Estimates, from a fitted model

We study Ba2ZnSe2O7, whose ML-estimated static dielectric constant is 9.8.